- Hf<sub>5</sub>Sn<sub>4</sub>Zr<sub>4</sub> (I4/m): ML-DFT-r2SCAN plasma frequency 2.56 eV